Estimates, from a fitted model

ML-estimated Young's modulus E [GPa]
Ir0.081Ti0.459Ta0.38V0.08C | 467
SrCa2Te3 | 60
Ba0.42Ni4Sb4.35Sn7.65 | 107
intermetallic NbCr | 184
hafnium zirconium carbide (Hf0.8Zr0.2C0.967) | 432
Hf0.8352Ga0.0348S2 | 65
intermetallic IrW7 | 406
scandium gallium nitride (Sc0.1Ga0.9N) | 241
PtTi3OAs | 193
Y2Se3 | 66
lithium barium bromide (Li2.54Ba0.46Br) | 26.3
Co6F7 | 85
YIr2Ge2 | 157
intermetallic MoTaV | 185
niobium phosphide (Nb3.6P0.4) | 183
intermetallic Nb4AlCr3 (space group P6_3/mmc) | 189
titanium niobium carbide (Ti0.68Nb0.32C) | 494
calcium molybdenum fluoride (CaMoF6) | 34.9
GaTi3CN | 311
Re0.7Os0.3 | 535
intermetallic BaNi5 (space group P6/mmm) | 129
HfTi6Mo2C9 | 468
Ti0.55Nb0.44V0.01Si0.04C0.96 | 477
barium strontium oxide (Ba0.25Sr0.75O) | 127